| formula | symmetry | system | functional | remark | result |
|---|---|---|---|---|---|
| Ra₃Si₂O₇ | P2₁/c, #14 | neutral vacant Ra site (Va_Ra), Ra-rich | ML-DFT (r2SCAN) | - | formation energy 9.0 eV |
| amorphous As30Si13Sb9S30Te18 | - | - | ML-r2SCAN+D3 | a learned potential made the glass | formation energy -0.2 eV/atom |
| TaRh₄Al₅ | P4/mmm, #123 | - | ML-DFT (r2SCAN) | - | bulk modulus 202 GPa |
| Zn3BeO4 | I-42m | S on O's site | an ML model of the study of a defect (r2SCAN, against HSE06's band edges) | further charges may be stable | defect's formation energy in mid-gap, under the growth that favours it 1.5 eV |
| Sc₂Bi₃SbP₂ | Fm-3m, #225 | - | ML-r2SCAN+rVV10 | - | bulk modulus 65 GPa |
| CdGaPS | R3m, #160 | Cd-site Eu (Eu_Cd), in the growth that favours it most | ML-r2SCAN with HSE06 band edges | further charges may be stable | formation energy with Fermi level in mid gap 1.7 eV |
| Ba₃N | P6₃/mcm, #193 | - | ML-r2SCAN+rVV10 | - | predicted band gap 0.0 eV |
| ScPd₆Al(10-10) | P6₃/mmc, #194 | - | ML-DFT (r2SCAN) | - | work function 4.6 eV |
| AlTl₃O₆ | Pca2₁, #29 | - | ML-hybrid DFT (HSE06) | - | predicted band gap 1.0 eV |
| Ti5O12 | Pbcn | - | ML-r2SCAN+U and HSE06 | - | static dielectric constant 40 |
| AlInO2 | R-3m | - | ML-DFT (r2SCAN) | without LO-TO splitting | highest zone-center phonon frequency 696 cm-1 |
| Al0.875Ga0.125As0.9375P0.0625/Al0.5Ga0.5As0.25Sb0.75 on AlP0.6875Sb0.3125(001) | - | - | ML-HSE06 + SOC | this method failed a lab check | hole barrier from the first layer into the second -1.2 eV |
| amorphous Si3Te77S20 | - | - | ML-r2SCAN+rVV10 | a learned potential made the glass | formation energy 0.1 eV/atom |
| dicalcium diphosphate(012) | Pnma, #62 | - | ML-r2SCAN+rVV10 | - | surface energy 0.9 J/m2 |
| β-Al₀.₅In₀.₂₅Ga₁.₂₅O₃/β-AlIn₀.₅Ga₀.₅O₃ interface, strained to β-AlGaO₃ (−201) | - | - | an ML model of a dielectric-dependent hybrid + SOC | this method failed a lab check | hole barrier from the first layer into the second -0.1 eV |
| a-Zn₂₄.₁Sn₁₃.₁In₅.₁O₅₇.₈ | - | - | ML-r2SCAN+rVV10 | a learned potential made the glass | formation energy -1.7 eV/atom |
| TaNbAs | Pnma | - | ML-DFT (r2SCAN) | - | bulk modulus 202 GPa |
| TiTe₂/1L PbI₂ contact | - | - | ML-r2SCAN+rVV10 | - | unrelaxed work of separation 0.2 J/m² |
| CaCO₃(10−14) covered by Sn(100) | - | - | ML-r2SCAN+rVV10 with HSE06 band edges | - | electron barrier 3.7 eV |
| Mg4Se3S | R3m | - | ML-DFT (r2SCAN) | - | bulk modulus 52 GPa |
| R-3m AgInO2(01-12) on Cmcm ScGe(001) | - | - | ML-r2SCAN+rVV10 | this method failed a lab check | work of separation 2.0 J/m² |
| N-terminated ε-TaN-structured TaN(11−21) covered by Pt₃Sn(111) | - | - | ML-r2SCAN+rVV10 | this method failed a lab check | work of separation 2.7 J/m² |
| IrRe5Te8 | I-42d | temperature: 300 | ML-r2SCAN+rVV10 | - | mean lattice thermal conductivity with one isotope of each element at 300 K by the Boltzmann equation in r2SCAN 3.1 W/(m K) |
| V₆NiPd(110) | Pm-3, #200 | - | ML-RPBE | - | adsorption energy of COOH by RPBE -2.1 eV |
| CoGe₂(110)/SnNb₂O₆(001) | - | - | ML-r2SCAN+rVV10 with HSE06 band edges | this method failed a lab check | electron barrier 0.6 eV |
| PO₂(011) | P2₁/c, #14 | - | ML-r2SCAN+U+rVV10 | - | ionization energy 7.6 eV |
| Ta₉Si₃GeB₄ | R3m, #160 | - | ML-DFT (r2SCAN) | - | shear modulus 139 GPa |
| Bi₂TiS₅ | Cmc2₁, #36 | - | ML-r2SCANh | - | static dielectric constant 51 |
| CuNiFeKrS₄(10-11) | P-3, #147 | - | ML-RPBE | - | adsorption energy of OH by RPBE 0.8 eV |
| Fr₂HfCl₆ | P-3m1, #164 | - | ML-r2SCAN+rVV10 | - | mean electron effective mass 3 m_e |
| Hf₂Au deposited on Si(001), with Au segregation | - | - | ML-DFT (r2SCAN) | - | interface energy 0.3 J/m² |
| gold | Fm-3m, #225 | dilute Pt solute | ML-DFT (r2SCAN) | - | heat of solution from its element 0.0 eV |